| Formula | Functional | Remark | Reversible work per unit area to separate the interface into two free surfaces [J/m²] |
|---|---|---|---|
| Sn(100) coating on B₂O₃(011̄1) | ML-r2SCAN+rVV10 | this method failed a lab check | 0.23 |
| Pb(111) coating on Bi₂O₃(010) | ML-r2SCAN+rVV10 | this method failed a lab check | 0.37 |